Surrogate-model predictions

[ML-estimated HSE06] rutile titania, manganese interstitial migration, triply positive: migration barrier = 1.1 eV
[ML-estimated HSE06] α-quartz germanium oxide, carbon interstitial migration, doubly negative: migration barrier = 1.98 eV
[ML-estimated r²SCAN] zinc-blende ZnSe, diffusion of zinc-site silicon via zinc vacancies, doubly negative: migration barrier = 1.7 eV
[ML-estimated r²SCAN] zinc-blende ZnS, titanium interstitial migration, net charge +4: migration barrier = 2 eV
[ML-estimated r²SCAN] Si in Fd-3m, Co migration by the interstitial mechanism, diamond-cubic, charge +3: migration barrier = 0.98 eV
[ML-r²SCAN] orthorhombic disilicon dinitride oxide, germanium interstitial migration, singly positive: migration barrier = 0.74 eV
[ML-HSE06] GaN in P63mc, As migration by the vacancy mechanism, wurtzite, on N's site, paired with a vacancy of N, charge -1: migration barrier = 4.51 eV
[ML-estimated r²SCAN] β-gallia, aluminum interstitial migration, singly positive: migration barrier = 1.29 eV
[ML-predicted HSE06] bixbyite yttrium(III) oxide, phosphorus interstitial migration, singly negative: migration barrier = 1.35 eV
[ML-predicted r²SCAN] zinc-blende ZnTe, diffusion of zinc-site tantalum via zinc vacancies, net charge 0: migration barrier = 1.52 eV
[surrogate r²SCAN] Ge in Fd-3m, Si migration by the interstitial mechanism, diamond-cubic, charge 0: migration barrier = 0.51 eV
[surrogate r²SCAN] monoclinic hafnium dioxide, indium interstitial migration, triply positive: migration barrier = 2.51 eV
[ML-estimated HSE06] rhombohedral lithium metatantalate, antimony interstitial migration, net charge +5: migration barrier = 3.38 eV
[estimated HSE06] zinc-blende boron monoarsenide, yttrium interstitial migration, singly positive: migration barrier = 2.32 eV
[estimated r²SCAN] zinc-blende gallium(III) arsenide, diffusion of gallium-site iron via gallium vacancies, triply negative: migration barrier = 1.96 eV
[ML-r²SCAN] Al in Fm-3m, Ti migration by the vacancy mechanism, fcc, on Al's site, paired with a vacancy of Al: migration barrier = 1.57 eV